Q: What does ML-r²SCANh give for Hf2V2O9 [Cmce]?
A: The electronic dielectric constant is 3.93.

Q: What does ML-HSE06 give for Sc₂Nb₃O₈ [P4bm]?
A: The electronic dielectric constant is 6.87.

Q: What does ML-r²SCAN give for Cu₃H₈C₁₄N₁₁ [P4₂/nmc]?
A: The optical dielectric constant calculated with r2SCAN is 3.04.

Q: What does ML-HSE06 give for VBr₂·2H₂O [C2/m]?
A: The electronic dielectric constant is 2.97.

Q: What does ML-r²SCAN give for Li₇AsN₄ [P42₁2]?
A: The optical dielectric constant calculated with r2SCAN is 4.33.

Task: estimate the ML-HSE06 result for Sm₂LuMnO₆ [P1̄].
Answer: electronic dielectric constant 4.39

Q: What does ML-HSE06 give for SrV₄Fe₂Sb₃P₆O₃₄ [P1]?
A: The electronic dielectric constant is 3.78.

Q: What does ML-r²SCAN give for ordered Sn₀.₉₃₇₅Si₀.₀₆₂₅H₄ [P1]?
A: The electronic dielectric constant is 2.77.

Task: estimate the ML-r²SCAN and r²SCAN+rVV10 result for Sc₈Bi₈Te₃Se₂₁ [P2₁].
Answer: electronic dielectric constant 11.8

Task: estimate the ML-r²SCANh result for Ca2SBr2 [R-3m].
Answer: electronic dielectric constant 3.44

Task: estimate the ML-HSE06 result for Ag₂ZnGaF₇ [Imma].
Answer: electronic dielectric constant 2.43

Task: estimate the ML-HSE06 result for Mg₂V₃IrO₁₀ [Imma].
Answer: electronic dielectric constant 5.11

Task: estimate the ML-HSE06 result for Cs₄Tc₆Se₁₃ [C2/c].
Answer: electronic dielectric constant 7.83

Task: estimate the ML-r²SCAN result for Rb₂LiInF₆ [Fm3̄m].
Answer: optical dielectric constant calculated with r2SCAN 2.18

Task: estimate the ML-r²SCAN and r²SCAN+rVV10 result for Hg₃AsSe₄I [P6₃mc].
Answer: electronic dielectric constant 8.4

Q: What does ML-r²SCAN give for Cs₂SmReP₄ [P2₁/m]?
A: The optical dielectric constant calculated with r2SCAN is 7.31.

Q: What does ML-HSE06 give for ZnPtV₂O₈ [C2/m]?
A: The electronic dielectric constant is 4.65.

Task: estimate the ML-r²SCAN result for Ca2AlTaO6 [Fm-3m].
Answer: electronic dielectric constant 3.99

Task: estimate the ML-r²SCAN result for Ba3RaSi2S8 [P-4m2].
Answer: optical dielectric constant calculated with r2SCAN 4.51

Q: What does ML-r²SCAN give for ZnCdHgSe₃ [P1]?
A: The optical dielectric constant calculated with r2SCAN is 7.88.

Task: estimate the ML-r²SCAN result for Cd₂Sn₂Se₆ [R3̄].
Answer: optical dielectric constant calculated with r2SCAN 10.0

Task: estimate the ML-HSE06+D3 result for LiMg6GaTe5S3 [P41212].
Answer: electronic dielectric constant 4.90

Q: What does ML-r²SCAN give for Al₂WN₄ [P4₁22]?
A: The optical dielectric constant calculated with r2SCAN is 8.1.

Q: What does ML-HSE06 give for AlNbO₄ [F4̄3m]?
A: The electronic dielectric constant is 2.19.